| compound | symmetry | theory | result |
|---|---|---|---|
| Zr2CsCl9 | Pmn21, No. 31 | ML-r2SCAN+rVV10 | Debye temperature (ΘD) 168 K |
| Ga2Hf5N3 | R-3m | ML-r²SCAN | fraction of incident sunlight absorbed by an opaque specimen 41.5 % |
| Mg8Ni9Te4Pd27 | P4/mmm, No. 123 | ML-r²SCAN | elastic constant C13 109 GPa |
| Hf2SrO5 | C2, No. 5 | ML-r²SCAN | largest thickness-shear coupling k² 4.2 % |